Estimated by a model fitted to DFT

## monoclinic HfO2 (P2_1/c, monoclinic), Br–Ca complex (Br_O–Ca_Hf)
ML-predicted HSE results
remark: shallow levels aren't counted
(-/2-) thermodynamic transition level above the valence band edge: 5.52 eV

## 4H-SiC (P63mc), Cl on C's site next to N on C's site
ML-HSE results
remark: shallow levels aren't counted
(3+/2+) thermodynamic transition level above the valence band edge: 1.57 eV